Estimates from a network trained on simulations for real and hypothetical materials

Calculations on Ga2Fe3In3 (012) (space group Immm, no. 71) with ML-r2SCAN meta-GGA yield a WF of 4.3 eV.